Estimates for ideal, clean interfaces

## GaAs(111)A (F-43m)/Li₂Te(111) (Fm-3m) interface
surrogate r2SCAN+rVV10 results
work of separation (WoS): 0.5 J/m^2